Estimates, from a fitted model

For each compound: ML-estimated hardness [gigapascals]; ML-estimated thermal conductivity [W m⁻¹ K⁻¹]; ML-estimated characteristic Debye temperature [K]
Ni₂TiSi is 6.6 11 373
TaNbVMoP is 10.2 15 368
FeCoNiAu is 2.04 48 283
SrSmCuSe₃ is 2.21 1.2 226
NiPb₂ is 2.06 25 166
Se7Co6 is 3.67 3.1 297
V5Cr2Si is 10.5 11 571
BaCo₁₂B₆ is 13.8 14 496
PrTa₂Si₂ is 9.0 16 340
Zr₃GeC₂ is 4.12 27 560
Ti₀.₆V₀.₄C is 33.2 27 883
Cl₂SiO₄ is 2.42 3.1 269
GdNi₀.₃₃Fe₂.₆₇ is 5.7 10 315
CdAgAuGeSe₄ is 1.52 0.52 167
Co₁.₀₃Ni₀.₉₇ is 1.05 180 457
LiScGe is 5.5 4.4 469